formula & functional & remark & formation energy E$_f$ [eV atom⁻¹] \\
\hline
amorphous tantalum zirconium titanium tungsten oxide (Ta$_{0.49}$Zr$_{0.23}$Ti$_{0.17}$W$_{0.11}$O$_{2.355}$) & ML-r2SCAN+rVV10 & a learned potential made the glass & -3.10 \\
amorphous indium germanium gallium tin oxide (In$_{0.45}$Ge$_{0.32}$Ga$_{0.15}$Sn$_{0.08}$O$_{1.7}$) & ML-r2SCAN+rVV10 & a learned potential made the glass & -1.80 \\
a-Ge-Te-Sn (34 at.% Te and 6 at.% Sn, balance Ge) & ML-r2SCAN+rVV10 & a learned potential made the glass & 0.10 \\
a-As-Te-Ge (29 at.% Te and 17 at.% Ge, balance As) & ML-r2SCAN+rVV10 & a learned potential made the glass & 0.10 \\
amorphous titanium lanthanum indium oxide (Ti$_{0.61}$La$_{0.25}$In$_{0.14}$O$_{1.805}$) & ML-r2SCAN+rVV10 & a learned potential made the glass & -3.32 \\
amorphous Sr47Si32Mo21 oxynitride with 7% N & ML-r2SCAN+rVV10 & a learned potential made the glass & -2.94 \\
amorphous Te89Ta11 oxide & ML-r2SCAN+rVV10 & a learned potential made the glass & -1.33 \\
amorphous As29Se63Ge8 & ML-r2SCAN+rVV10 & a learned potential made the glass & -0.07 \\
amorphous N51Co41H8 at 2.957 g/cm³ & ML-r2SCAN+rVV10 & a learned potential made the glass & 0.18 \\
a-Hf$_{35.1}$Zr$_{1.5}$O$_{43.7}$N$_{19.7}$ & ML-r2SCAN+rVV10 & a learned potential made the glass & -3.07 \\
a-Si$_{24}$B$_{10.5}$Al$_3$O$_{51.3}$N$_{11.3}$ & ML-r2SCAN+rVV10 & a learned potential made the glass & -2.47 \\
amorphous Fe61Hf23Pd16 oxide & ML-r2SCAN+rVV10 & a learned potential made the glass & -2.37 \\
a-Te-As-Se (18 at.% As and 14 at.% Se, balance Te) & ML-r2SCAN+rVV10 & a learned potential made the glass & 0.10 \\
Al-C-Si metallic glass (13 at.% C and 12 at.% Si, balance Al) & ML-DFT-r2SCAN & a learned potential made the glass & 0.10 \\
amorphous Ga79Zn11W10 oxide & ML-r2SCAN+rVV10 & a learned potential made the glass & -1.99 \\
amorphous tantalum zirconium silicon lanthanum oxide (Ta$_{0.35}$Zr$_{0.27}$Si$_{0.2}$La$_{0.18}$O$_{2.085}$) & ML-r2SCAN+rVV10 & a learned potential made the glass & -3.33 \\
a-Se-As-Te-Ge (25 at.% As, 19 at.% Te and 17 at.% Ge, balance Se) & ML-r2SCAN+rVV10 & a learned potential made the glass & -0.05 \\
a-As-Sb-Zr (30 at.% Sb and 22 at.% Zr, balance As) & ML-r2SCAN+rVV10 & a learned potential made the glass & -0.32 \\
B-Ni-Co-Ta metallic glass (32 at.% Ni, 30 at.% Co and 5 at.% Ta, balance B) & ML-DFT-r2SCAN & a learned potential made the glass & -0.11 \\
a-As-Se-Sn (31 at.% Se and 17 at.% Sn, balance As) & ML-r2SCAN+rVV10 & a learned potential made the glass & -0.05 \\
amorphous Al61Mg18Y11B10 oxide & ML-r2SCAN+rVV10 & a learned potential made the glass & -3.20 \\
amorphous Al85Hf15 oxide & ML-r2SCAN+rVV10 & a learned potential made the glass & -3.32 \\
a-Hf-B-Si-O (cation ratio Hf:B:Si = 78:16:6) & ML-r2SCAN+rVV10 & a learned potential made the glass & -3.51 \\
a-Sb-Se-Ge (27 at.% Se and 21 at.% Ge, balance Sb) & ML-r2SCAN+rVV10 & a learned potential made the glass & 0.02 \\